Estimates, from a fitted model

For each compound: ML-estimated band-gap energy [electronvolts]; ML-estimated temperature of fusion [K]; ML-estimated heat of formation [eV/atom]; ML-estimated high-frequency relative permittivity
Ga1.97Cu0.03O3, 4.75 2012 -2.24 3.53
Sr2In6Se2S9, 2.32 1293 -1.13 5.9
Si5Al4Co2O18, 4.47 1688 -2.99 2.40
BBiSSeO, 1.59 872 -0.97 6.7
GeH2IrN2O8, 2.83 596 -0.73 3.27
Ga2Ge2S5, 2.29 951 -0.67 6.8
K2CdGe3Se8, 2.27 856 -0.68 5.4
CeGaSe2O, 1.42 1475 -2.05 6.3
(NH4)2ZnCl4, 5.72 493 -0.80 2.64
NbCd2I5Br4, 2.03 626 -0.76 5.0
AgAlGeSe4 (I-4), 2.22 1043 -0.57 6.8
Li3Zn(FeO2)5, 1.93 1494 -1.89 4.79
TmVTe4, 0.20 1327 -0.78 11.7
Cs6Tl3BiBr18, 1.96 758 -1.30 4.10
FeSe0.98S0.02, 0.85 1235 -0.36 9.9
ZnInO(BO3), 3.74 1785 -2.21 3.33